Surrogate-model predictions

| compound | symmetry | case | method | binding energy (positive if they attract) (between neutral defects) [eV] |
|---|---|---|---|---|
| 4H-SiC | P6$_3$mc, #186 | complex of a substitutional chlorine impurity at the carbon site and a substitutional sulfur impurity at the silicon site | estimated HSE06 hybrid DFT | 2.29 |